ML-r²SCAN+rVV10 predicts that P4mm PbTiO3(100) on R-3m LaSb5O12(10-11) has a shortest interatomic distance across the interface of 1.86 angstrom. ML-r²SCAN+U predicts that NiNb2S6 in P42/mnm has an incompressibility K of 46 GPa. ML-r²SCAN gives Ag5V3O7S6 in Pmmn an rms Fermi velocity ⟨v_F²⟩^(1/2) of 2.20 ×10⁵ m/s. ML-r²SCAN shifted to the HSE06 gap predicts that Y2MgO4 in Cmcm has a RI at 589 nm (along c) of 1.92. ML-r²SCAN + SOC gives AgVCl6 in P42/mcm a spin-splitting coefficient αCB of 0.0000 eV Å. ML-r²SCAN predicts that non-crystalline Sc76Cu24 (remark: a learned potential made the glass) has a mean coordination of 12.0. ML-r²SCAN+U+rVV10 gives Na2V3O7 in P-3, trigonal an energetic preference for ferromagnetism over the lowest-lying alternative ordering of -4 meV per magnetic atom. ML-r²SCAN+U shifted to the HSE06 gap predicts that CoInGaO4 in Imma, orthorhombic has an optical anisotropy Δn (589 nm) of 0.026. ML-r²SCAN predicts that LiCa4Ni3RuO13 in P1, triclinic has a largest gap in the vibrational density of states (VDOS) of 18 cm⁻¹. ML-r²SCAN+rVV10 predicts that Hf9Si3P2S27 in P-42_1m, tetragonal has an energy separation between the two highest valence bands of 0.007 eV. ML-r²SCAN predicts that Zn3Ga5 in R-3m has a Young's modulus of elasticity of 58 GPa. ML-r²SCAN+U predicts that Cu(PO3)2 in I4_1/a, tetragonal has a Young's modulus of elasticity of 75 GPa. ML-r²SCAN+rVV10 gives C14H8Mn2N2O10 in P2_1/c, monoclinic a transverse wave speed cT of 2.48 km/s. ML-r²SCAN+U shifted to the HSE06 gap gives Na5Mn3AlF14 in P1, triclinic an estimated optical absorption onset relative to Eg of 1.398 eV. ML-r²SCAN gives MgPtZn2 in I4/mmm, tetragonal a daylight transmittance of a 10 nm film of 20.5 %. ML-r²SCAN+rVV10 gives AgLa5Te8 in F-43m, cubic a bulk modulus divided by modulus of rigidity of 4.89.